Surrogate-model predictions

## Ni (111)/NbO (110) interface
ML-estimated r2SCAN+rVV10 results
remark: this method has passed no lab check, and failed one on pairs that react
separation work: 3.33 J m⁻²

## SmSI (0001) covered by NiTe2 (0001)
ML-estimated r2SCAN+rVV10 results
remark: this method failed a lab check: work of separation
ideal work of separation (W_sep): 0.22 J m⁻²